* triclinic Sc2Ga5RhO12 [No. 2], temperature: 300 K: ML-r2SCAN meta-GGA isotopically pure lattice thermal conductivity 14.9 W/(m K)
* Li3VO4 [Pmn21]: ML-HSEsol formation energy -2.50 eV per atom
* Cr(110)/SnO(001): ML-r2SCAN+rVV10 with HSE06 band edges electron barrier -0.18 eV
* monoclinic Y4Al6S15 [No. 15]: ML-r2SCAN meta-GGA hole mass 3.12 m_e